All values below are estimates from a machine-learned model of what the named method would give, not calculations or measurements. Some random noise has been added.

The entry for a pair made of substitutional Ag and an O interstitial (Ag_Ge–Oᵢ) in diamond-cubic Ge (Fd3̄m) records the ML-estimated HSE binding energy (positive if they attract) (between neutral defects) as 0.83 eV.
For the impurity-modified work of separation for Sb2O3(100) coated with Cu(001), with N at a coverage of 3/4 ML at the boundary (remark: not checked against measurements), the ML-estimated r²SCAN value is about 0.1 J/m².
In ML-estimated r2SCAN+rVV10, the relaxed work of separation (cost per unit area of detaching the film, with the impurity on the more favourable face) associated with a film of Ru(0001) on C-terminated W2C(110) with 4.2 N atoms per square nanometre at the interface (remark: this method has passed no lab check, and failed one on pairs that react) is 3.3 J/m².
Evaluating the relaxed adhesion energy (work per area to split the interface, minimized over which surface keeps the impurity) for a film of Ta(110) on Ta2O5(100) with 1.10 ML of B at the interface (remark: this method failed a lab check: a work of adhesion's change between two substrates) with ML-estimated r2SCAN+rVV10 gives 1.19 J/m².
Property: association energy (positive = bound) for neutral pair from neutral constituents; system: Ta at an interstitial site neighboring Co at an interstitial site in zincblende Si0.5Ge0.5 (ordered alloy phase); ML-estimated HSE value: 1.4 eV.
With exchange and correlation described by ML-estimated r²SCAN, the dopant segregation energy for Ni at an interstitial site sitting between the NiSi2 (fluorite type) film and the SiGe(110) surface (remark: an idealized interface) is -1.36 eV.
